Machine-learning estimates for known or invented materials (not simulated directly):

Q: What does ML-r2SCAN+rVV10 with HSE06 band edges give for C2/c LiTa3O8(110) on C2/m Al2O3(100)?
A: The VBO (LiTa3O8 − Al2O3) is -1.14 eV.

Task: estimate the ML-r2SCAN+rVV10 with HSE06 band edges result for P63/mmc BaAgSb(10-10) on Fd-3m ZnRh2O4(100).
Answer: VBO (BaAgSb − ZnRh2O4) 1.54 eV

Task: estimate the ML-r2SCAN+rVV10 with HSE06 band edges result for the P6_3/mmc MoSe2(0001)/Pn-3m SiC2N4(111) interface.
Answer: VBO (MoSe2 − SiC2N4) 0.92 eV

Q: What does ML-r2SCAN+rVV10 with HSE06 band edges give for the Fm-3m CaO(100)/Amm2 BaTiO3(100) interface?
A: The VBO (CaO − BaTiO3) is 0.30 eV.

Q: What does ML-r2SCAN+rVV10 with HSE06 band edges give for the P-3m1 Tm2O2S(0001)/Cmcm AgCuS(100) interface (remark: 4f levels left out)?
A: The VBO (Tm2O2S − AgCuS) is -1.24 eV.

Q: What does ML-r2SCAN+rVV10 with HSE06 band edges give for the C2/m Gd3BiO3(100)/Cmc2_1 Bi2SiO5(100) interface (remark: 4f levels left out)?
A: The VBO (Gd3BiO3 − Bi2SiO5) is 3.73 eV.

Q: What does ML-r2SCAN+rVV10 with HSE06 band edges give for P4/mmm K2PdCl4(100) on P63/mmc SrIn2P2(0001)?
A: The VBO (K2PdCl4 − SrIn2P2) is -2.20 eV.

Task: estimate the ML-r2SCAN+rVV10 with HSE06 band edges result for the Fm-3m PbSe(100)/Pm-3m KMgH3(110) interface.
Answer: VBO (PbSe − KMgH3) 1.92 eV

Task: estimate the ML-r2SCAN+rVV10 with HSE06 band edges result for the Pmn2_1 AgCu2PS4(110)/Pm-3m SrTiO3(110) interface.
Answer: VBO (AgCu2PS4 − SrTiO3) 1.75 eV

Q: What does ML-r2SCAN+rVV10 with HSE06 band edges give for the I-42d AgInS2(101)/I4_1/amd CaCrO4(100) interface?
A: The VBO (AgInS2 − CaCrO4) is 2.70 eV.

Q: What does ML-r2SCAN+rVV10 with HSE06 band edges give for the R3m GeTe(11-20)/C2/m HgCdO2(010) interface?
A: The VBO (GeTe − HgCdO2) is 2.03 eV.

Task: estimate the ML-r2SCAN+rVV10 with HSE06 band edges result for the Pnma LaInO3(100)/Fm-3m Rb2S(110) interface.
Answer: VBO (LaInO3 − Rb2S) -1.16 eV